Estimated by a model fitted to DFT

monoclinic HfO2 (space group P21/c), Li on Hf's site next to Sr on Hf's site; ML-predicted HSE06 (remark: shallow levels aren't counted); (-3/-5) charge transition level above the VBM 2.66 eV
4H-SiC, Cu_i-N_i complex; ML-predicted HSE06 (remark: shallow levels aren't counted); (+1/0) charge transition level above the VBM 1.13 eV
2H-AlN, Zn_Al-C_i complex; ML-HSE06 (remark: shallow levels aren't counted); (-1/-2) charge transition level above the VBM 4.33 eV